Surrogate-model predictions

P-6m2 WC(10-10) on Pnna BiNbO4(110); ML-predicted r2SCAN+rVV10 (remark: this method failed a lab check: work of separation); work of separation (WoS) 1.01 J/m²
Pnma SrRuO3(010) on Pm-3m ThTe(110); ML-predicted r2SCAN+rVV10; work of separation (WoS) 4.52 J/m²
dimolybdenum nitride (100)/potassium (110) interface; ML-predicted r2SCAN+rVV10; work of separation (WoS) 0.87 J/m²
P63/mmc Ti2InN(10-10) on F-43m GaN(110); ML-predicted r2SCAN+rVV10 (remark: this method failed a lab check: work of separation); work of separation (WoS) 1.82 J/m²
scandium antimonide (100)/niobium digermanide (101̄0) interface; ML-predicted r2SCAN+rVV10; work of separation (WoS) 1.54 J/m²
AgCd₂GaS₄ (100)/Ag₂GeS₃ (110) interface; ML-predicted r2SCAN+rVV10; work of separation (WoS) 1.02 J/m²
dimolybdenum boride (101)/V₂MoO₈ (010) interface; ML-predicted r2SCAN+rVV10 (remark: this method failed a lab check: work of separation); work of separation (WoS) 3.33 J/m²
Fm-3m Co2MnSi(111) on P-3m1 SrMg2Sb2(0001); ML-predicted r2SCAN+rVV10 (remark: this method failed a lab check: work of separation); work of separation (WoS) 2.21 J/m²
Au(001) on Ca-ended CaSnO3(010) (orthorhombic perovskite structure); ML-predicted r2SCAN+rVV10 (remark: this method failed a lab check: a work of adhesion's change between two substrates); interfacial cleavage energy 0.89 J/m²
tungsten monoboride (001)/ruthenium ditelluride (110) interface; ML-predicted r2SCAN+rVV10 (remark: this method failed a lab check: work of separation); work of separation (WoS) 1.91 J/m²
diplatinum silicide (112)/zirconium molybdate (001) interface; ML-predicted r2SCAN+rVV10 (remark: this method failed a lab check: work of separation); work of separation (WoS) 0.77 J/m²
TiIr₃ (100)/lead metaantimonate (101̄2) interface; ML-predicted r2SCAN+rVV10 (remark: this method failed a lab check: work of separation); work of separation (WoS) 2.96 J/m²
diplatinum silicide (100)/titanium dioxide (100) (P4₂/mnm) interface; ML-predicted r2SCAN+rVV10 (remark: this method failed a lab check: work of separation); work of separation (WoS) 0.73 J/m²
cubic lanthanum (111)/rhodium silicide (100) interface; ML-predicted r2SCAN+rVV10; work of separation (WoS) 3.02 J/m²
yttrium diboride (101̄1)/C-type praseodymium(III) oxide (110) interface; ML-predicted r2SCAN+rVV10 (remark: this method failed a lab check: work of separation); work of separation (WoS) 1.53 J/m²
Pd₃B (001)/hafnium carbide (100) interface; ML-predicted r2SCAN+rVV10; work of separation (WoS) 2.54 J/m²
TiIr₃ (111)/LaCu₂ (0001) interface; ML-predicted r2SCAN+rVV10; work of separation (WoS) 3.65 J/m²
niobium (100)/cesium azide (100) interface; ML-predicted r2SCAN+rVV10 (remark: this method failed a lab check: work of separation); work of separation (WoS) 1.18 J/m²
Rh(001) on PtCoO2(11−20) (delafossite structure); ML-predicted r2SCAN+rVV10 (remark: this method has passed no lab check, and failed one on pairs that react); interfacial cleavage energy 2.99 J/m²
Y₂BiO₂ (101)/ytterbium (110) interface; ML-predicted r2SCAN+rVV10; work of separation (WoS) 1.81 J/m²
lanthanum monoselenide (100)/cobalt monogermanide (100) interface; ML-predicted r2SCAN+rVV10; work of separation (WoS) 1.93 J/m²
SrMg₂Sb₂ (0001)/MgO₂H₂ (0001) interface; ML-predicted r2SCAN+rVV10; work of separation (WoS) 0.54 J/m²
P6422 TaSi2(0001) on R-3m NaInSe2(01-12); ML-predicted r2SCAN+rVV10 (remark: this method failed a lab check: work of separation); work of separation (WoS) 1.01 J/m²
nickel subsulfide (101̄1)/nickel diantimonide (101) interface; ML-predicted r2SCAN+rVV10; work of separation (WoS) 0.98 J/m²